Ag in Fm-3m, dilute In solute; ML-r²SCAN; heat of solution from its element: -0.28 eV